# A fitted model's guesses for known or invented materials (not calculations)

Compound; Method; Remark; Ideal work of separation with unrelaxed surfaces [J/m2]
Pt3Ti on amorphous SiO2; ML-r2SCAN meta-GGA; a learned potential made the glass; 0.66
Be3Sc on amorphous HfSiO4; ML-r2SCAN meta-GGA; a learned potential made the glass; 2.67